Surrogate-model predictions

## Rh [Fm-3m], Lu_Rh + V_Rh complex, fcc
ML-predicted r2SCAN results
rate-limiting migration barrier: 2.06 eV